Surrogate-model predictions for materials that may not exist (not calculations):

Formula, Space group, Case, Functional, Remark, Result
Ac8Sb2Te3S3, R3m, -, ML-DFT (r2SCAN), -, density 7.5 g/cm³
ZrGe/InGaAs2 (110) stack, -, -, ML-r²SCAN with HSE06 band edges, this method failed a lab check, hole barrier 0.6 eV
Sr2TaMoO6, P21/c, -, ML-r²SCAN+U, -, estimated least direct gap 2.3 eV
Sc-Ru-Rh-Al compound ScRuRhAl, Pmmm, -, ML-DFT (r2SCAN), -, highest plasma frequency 5.7 eV
HfZrPd4Ga2, I4/mmm, -, ML-DFT (r2SCAN), -, absorption of a small sphere in water (400 to 700 nm) 12 μm²/μm³
TmB3O6, Ibam, "substitutional iridium impurity at the oxygen site (IrO), in the growth that favours it most", ML-r²SCAN with HSE06 band edges, further charges may be stable, formation energy with Fermi level at valence band top (charge +2) -0.7 eV
CuAgLa2O2Se2, P-4m2, -, ML-r²SCAN shifted to the HSE06 gap, -, estimated onset above band gap 0.05 eV
"NbCrN/Si (100) stack, with interfacial Ga", -, -, ML-r²SCAN with HSE06 band edges, this method failed a lab check, hole barrier 0.5 eV
Sr2Cr2SbMoO4, Fm-3m, -, ML-r²SCAN+U, -, magnetic moment 0.05 μB per atom
ErCrSeO6, P1, -, ML-hybrid DFT (HSE06), 4f levels left out, estimated least direct gap 3.7 eV
strontium gold phosphide Sr2AuP, Fm-3m, at 300 K, ML-r²SCAN+rVV10, -, frequency below which heat is carried (50%) 64 cm-1
Sc7MgN2, P4/mmm, -, ML-DFT (r2SCAN), -, elastic constant (C33) 157 GPa
Ge8Mg2As, P4/mmm, -, ML-DFT (r2SCAN), -, resistivity times mean free path along best axis 20 ×10⁻¹⁶ Ω m²
La-Ni-Cu-Ga compound LaNiCu2Ga, Imm2, -, ML-DFT (r2SCAN), -, interband ε2 (1.25 eV) 30
MnMgSiO4, Imma, -, ML-r²SCAN+U+rVV10, -, largest atomic moment 4 μB
La-Zn-Au compound LaZn2Au4, Cmmm, -, ML-DFT (r2SCAN), -, daylight through a 10 nm film 30 %
Ca4CsSb3O, I4/mcm, -, ML-r²SCAN with spin–orbit coupling, -, conduction spin splitting 0 meV
copper selenide CuSe, C2/c, -, ML-DFT (r2SCAN), -, mean interband ε2 from 800 to 2500 nm 13
Bi2FeZrO6, P21/c, -, ML-r²SCAN+U, -, distance to the next conduction band of its spin 0.1 eV
Ta-Zr compound Ta5Zr, Cmmm, -, ML-DFT (r2SCAN), -, interband ε2 (1.25 eV) 16
Sn3WAs6O24, R3, -, ML-DFT (r2SCAN), -, largest longitudinal g 32 mV m/N
rubidium copper gallium fluoride RbCuGaF6, P1, at 300 K, ML-DFT (r2SCAN), -, four phonon percent of heat carrying phonons scattering 19
Ni-Ru-Pt compound Ni2Ru2Pt, C2/m, -, ML-DFT (r2SCAN), -, cohesive energy 5.5 eV/atom
Pt2Ca4Li7Ba2O15, P2_1/c, -, ML-DFT (r2SCAN), -, highest plasma frequency 0.8 eV